Q: What does ML-r²SCAN + SOC give for ordered Al0.5In0.5AgSe0.5S1.5 [C2]?
A: The valence-band linear Rashba/Dresselhaus spin-splitting coefficient is 0.1867 eV Å.

Task: estimate the ML-r²SCAN + SOC result for C26H22Cl2N2Ir4 [P-1].
Answer: valence-band linear Rashba/Dresselhaus spin-splitting coefficient 0.0000 eV Å

Q: What does ML-r²SCAN + SOC give for C4H7InN2Na2O4S [Imma]?
A: The valence-band linear Rashba/Dresselhaus spin-splitting coefficient is 0.0000 eV Å.

Q: What does ML-r²SCAN + SOC give for potassium strontium uranium selenide (K3Sr2USe6) [C2/m]?
A: The valence-band linear Rashba/Dresselhaus spin-splitting coefficient is 0.0000 eV Å.

Q: What does ML-r²SCAN + SOC give for C15H14F3I3O3 [P21/c]?
A: The valence-band linear Rashba/Dresselhaus spin-splitting coefficient is 0.0000 eV Å.

Task: estimate the ML-r²SCAN + SOC result for Al4CdAs4S [Cm].
Answer: valence-band linear Rashba/Dresselhaus spin-splitting coefficient 0.0948 eV Å

Task: estimate the ML-r²SCAN + SOC result for Sn2SeO3 [Cm].
Answer: valence-band linear Rashba/Dresselhaus spin-splitting coefficient 0.1433 eV Å

Q: What does ML-r²SCAN + SOC give for C28H26Se4NiZn4 [P-1]?
A: The valence-band linear Rashba/Dresselhaus spin-splitting coefficient is 0.0000 eV Å.